Please note that all values here are machine-learned estimates of the indicated method's results, not actual calculations or measurements. Some random noise has been added.

Property: binding energy (positive if they attract) (between neutral defects); system: a nearest-neighbor As_{O}–Be_{Ce} pair in ceria (CeO2) (No. 225); ML-predicted HSE06 value: 4.0 eV.
Modelling the (Si_Se–Bi_Zn) defect complex in zinc-blende ZnSe (F-43m) with ML-predicted HSE06, one finds that the binding energy (positive if they attract) (between neutral defects) is 3.11 eV.
The binding energy (positive if they attract) (between neutral defects) obtained with ML-predicted HSE06 for a vacancy of Ti next to interstitial F in rutile TiO2 (P42/mnm) is about 2.2 eV.
In the case of V_Mo–Scᵢ in 2H-MoS₂ (P6₃/mmc, hexagonal), the binding energy (positive if they attract) (between neutral defects) from ML-predicted HSE06 is 4.7 eV.
In the ML-predicted HSE06 description of V_O-Ni_i in cubic yttrium(III) oxide (Ia-3, No. 206), the pair binding energy for neutral defects (positive if bound) is about 2.62 eV.
System: Be on Zn's site next to interstitial H in ZnTe (F-43m); functional: ML-predicted HSE06; binding energy (positive if they attract) (between neutral defects): 0.9 eV.
For a system consisting of a pair made of an interstitial Co atom and an interstitial Ag atom (Co_i–Ag_i) in 4H-carborundum (P6_3mc, No. 186), the ML-predicted HSE06 binding energy (positive if they attract) (between neutral defects) is 1.8 eV.
Note on substitutional barium on the zinc site neighboring substitutional bromine on the sulfur site in cubic zinc sulphide: binding energy of the complex (neutral defects, positive if bound) with ML-predicted HSE06 is 1.1 eV.
Using ML-predicted HSE06, we find that the association energy (neutral pair from neutral constituents, positive if bound) for an Ag interstitial defect complexed with O at a substitutional site in diamond (C) is about 6.04 eV.
